Surrogate-model predictions

When a B atom occupying a Hf lattice site next to a F atom occupying an O lattice site in monoclinic hafnium(IV) oxide in P21/c is calculated with surrogate HSE06, the binding energy (positive if they attract) (B_Hf(-1) + F_O(+1) → B_Hf–F_O(0)) is 0.89 eV.
We ran ML-predicted HSE06 on a Ga antisite on the N site next to a Be interstitial in alpha-gallium mononitride and found that its binding energy (positive if they attract) (Ga_N(-2) + Be_i(+2) → Ga_N–Be_i(0)) is 2.88 eV.